β-AlIn0.5Ga0.5O3/β-Al0.25In0.5Ga1.25O3 heterojunction grown on β-Ga2O3(−201) by an ML model of a dielectric-dependent hybrid + SOC (remark: this method failed a lab check) → conduction band offset (β-Al0.25In0.5Ga1.25O3 relative to β-AlIn0.5Ga0.5O3) -0.33 eV
K4SnSb2Se in I-4, temperature: 300 by ML-r²SCAN+rVV10 → average lattice thermal conductivity κ_L at 300 K without isotope scattering (Boltzmann transport equation, r2SCAN) 0.51 W/m-K